Estimated by a model fitted to DFT

formula & functional & remark & W$_{sep}$ [J m⁻²] \\
\hline
film of ZrN (100) on AgScO$_2$ (0001) & estimated r2SCAN+rVV10 & this method failed a lab check: work of separation & 1.5 \\
film of ScNbO$_4$ (010) on CdAs$_2$O$_6$ (10$\bar{1}$0) & estimated r2SCAN+rVV10 & - & 0.95 \\
film of Li (111) on TbZn (111) & estimated r2SCAN+rVV10 & - & 1.7 \\
film of CrSb (10$\bar{1}$0) on Bi$_3$Se$_4$ (0001) & estimated r2SCAN+rVV10 & - & 0.77 \\
film of TiSi (001) on hexagonal C (0001) & estimated r2SCAN+rVV10 & - & 0.52 \\
Cmcm CaAg(010) on Fd-3m YPt2(111) & estimated r2SCAN+rVV10 & - & 2.45 \\
V(110) on CoSi2(110) (fluorite structure) & estimated r2SCAN+rVV10 & this method has passed no lab check, and failed one on pairs that react & 4.64 \\
film of MoSe$_2$ (0001) on Li$_2$O (111) & estimated r2SCAN+rVV10 & - & 0.38 \\
film of Ta$_2$B (211) on Cs (100) & estimated r2SCAN+rVV10 & - & 1.01 \\
Fm-3m ThSe(100) on R-3m RbSmS2(0001) & estimated r2SCAN+rVV10 & this method failed a lab check: work of separation & 0.17 \\
film of Ti$_3$AlC (100) on ZrB$_2$ (10$\bar{1}$1) & estimated r2SCAN+rVV10 & - & 3.95 \\
film of WSi$_2$ (110) on NbC (100) & estimated r2SCAN+rVV10 & - & 2.5 \\
film of TaP (001) on cubic GaN (110) & estimated r2SCAN+rVV10 & this method failed a lab check: work of separation & 3.68 \\
film of YB$_{12}$ (111) on Hf$_2$Ge (112) & estimated r2SCAN+rVV10 & - & 5.11 \\
Fm-3m Pd(100) on R-3m LiCoO2(0001) & estimated r2SCAN+rVV10 & this method failed a lab check: work of separation & 1.09 \\
Ga (010) deposited on niobium monoxide-structured NbO (110) & estimated r2SCAN+rVV10 & this method has passed no lab check, and failed one on pairs that react & 2.54 \\
film of Au (110) on ScPtSb (100) & estimated r2SCAN+rVV10 & this method failed a lab check: work of separation & 2.19 \\
film of CdSnP$_2$ (101) on InP (110) & estimated r2SCAN+rVV10 & - & 0.97 \\
film of LaPt$_2$ (100) on PtSe$_2$ (0001) & estimated r2SCAN+rVV10 & - & 1.41 \\
film of Yb (111) on TaGe$_2$ (10$\bar{1}$0) & estimated r2SCAN+rVV10 & - & 2.45 \\
film of Cu$_2$HgSiTe$_4$ (001) on LaYO$_3$ (100) & estimated r2SCAN+rVV10 & - & 0.79 \\
film of TiSe$_2$ (0001) on TaSb$_2$ (10$\bar{1}$) & estimated r2SCAN+rVV10 & - & 0.37 \\
film of V$_2$C (010) on TiTc (110) & estimated r2SCAN+rVV10 & - & 5 \\
Sr (111) deposited on rock salt-structured NbN (001) & estimated r2SCAN+rVV10 & this method has passed no lab check, and failed one on pairs that react & 1.19 \\